Estimates, from a fitted model

# ML-estimated band gap energy [eV]; ML-estimated modulus of compression [GPa]
V3GeO11 2.3 39.5
SrBa2Cr2O6 2.2 111
Y4Ce(SeO)4 1.5 83
GaAs0.7Bi0.3 (F-43m, no. 216) 0.40 70
LiNiAsO4 4.2 98
Ga1.94Al0.06O3 5.0 186
Sr11InSi3AsO9 1.9 65
Pr3GaO6 4.7 134
SnAsSbSe4 0.9 36.8
DyP2SbO8 4.8 70
K3InS3 3.1 21.7
CuGa0.59In0.41S2 1.9 79
Ba2KTa3O10 (P4/mmm, no. 123) 3.7 101
NiC2(SeAs)2 1.2 23.6
Dy0.5Rh0.5I3 1.5 14.0
Sc1.95Fe0.05O3 4.5 186